A fitted model's guesses for known or invented materials.

## Ag₂SiO₃(001)/InGaO₃(0001)
ML-r2SCAN+rVV10 with HSE06 band edges results
valence band offset (Ag₂SiO₃ relative to InGaO₃): 1.30 eV

## rhombohedral Ge₂SP [R3̄m, No. 166]
ML-r2SCAN meta-GGA results
unscreened plasma frequency: 6.38 eV

## Cs8KRb7O8 [Pm]
ML-r2SCAN+rVV10 results
electron effective mass: 0.45 m0

## Al2Cr3O12 [R-3]
ML-r2SCAN meta-GGA results
static dielectric constant κ: 7.0

## rhombohedral Bi₉AlGe₃S₂₁ [R3c, No. 161]
ML-HSE06 hybrid DFT results
estimated Eg: 2.14 eV

## BaMn2Se3 [Cmcm], (001) surface
ML-r2SCAN+rVV10 results
ionization energy: 4.86 eV

## monoclinic scandium aluminum nitride ScAl₃N₄ [Cm, No. 8]
ML-evGW0 results
estimated Eg: 5.67 eV

## monoclinic Ca₂Zn₂Ga intermetallic [C2/m, No. 12]
ML-r2SCAN meta-GGA results
unscreened plasma frequency: 3.42 eV

## amorphous indium-tellurium (30 at.% In and 70 at.% Te)
ML-r2SCAN with HSE06's shift results
remark: a learned potential made the glass; this method failed a lab check
estimated Tauc gap: 0.85 eV

## monoclinic lanthanum magnesium indium nitride La₂Mg₉In₃N₁₁ [C2, No. 5]
ML-r2SCAN meta-GGA results
estimated Eg: 1.49 eV

## monoclinic indium thallium bromide InTlBr₆ [C2, No. 5]
ML-HSE06 hybrid DFT results
estimated Eg: 2.39 eV

## orthorhombic AgIn₃₂As₇P₂₄ [Cmm2, No. 35], (1 0 0)-oriented surface
ML-r2SCAN+rVV10 results
γ_surf: 0.76 J/m²